Estimated by a model fitted to DFT

{"compound": "monoclinic Ga2O3", "system": "C_O–F_i pair", "method": "ML-estimated hybrid DFT (HSE06)", "association energy (positive means attraction) for (C_O-F_i)^{-} formed from C_O^{0} + F_i^{-} [eV]": 0.61}
{"compound": "alpha-SnO", "space_group": "P4/nmm", "system": "Al on Sn's site next to Cu on Sn's site", "method": "ML-hybrid DFT (HSE06)", "association energy (positive means attraction) for neutral defects [eV]": 0.44}
{"compound": "zinc blende Si0.5Ge0.5", "system": "pair made of boron on the silicon site and a vanadium interstitial defect, ordered mixed crystal", "method": "estimated hybrid DFT (HSE06)", "association energy (positive means attraction) for (B_Si-vanadium_i)^{0} formed from B_Si^{-} + vanadium_i^{+} [eV]": 0.58}
{"compound": "wurtzite GaN", "space_group": "P63mc", "system": "vacancy of N next to a vacancy of N", "method": "ML-estimated hybrid DFT (HSE06)", "association energy (positive means attraction) for neutral defects [eV]": 1.07}
{"compound": "TiN", "system": "vacancy-assisted diffusion of substitutional nickel on nitrogen sites", "method": "ML-estimated DFT (r2SCAN)", "migration barrier [eV]": 3.53}
{"compound": "TaN", "space_group": "P-6m2", "system": "vacancy-assisted diffusion of substitutional tin on tantalum sites, WC-type", "method": "ML-predicted DFT (r2SCAN)", "migration barrier [eV]": 3.54}
{"compound": "ordered Hf0.5Zr0.5O2", "space_group": "Pc", "system": "Be_Zr–V_Zr pair, ordered mixed crystal", "method": "estimated hybrid DFT (HSE06)", "association energy (positive means attraction) for (Be_Zr-V_Zr)^{4-} formed from Be_Zr^{2-} + V_Zr^{2-} [eV]": 0.55}
{"compound": "2H-WSe2", "system": "Sr_W–Ta_W pair", "method": "surrogate hybrid DFT (HSE06)", "association energy (positive means attraction) for (Sr_W-Ta_W)^{0} formed from Sr_W^{+} + Ta_W^{-} [eV]": 0.66}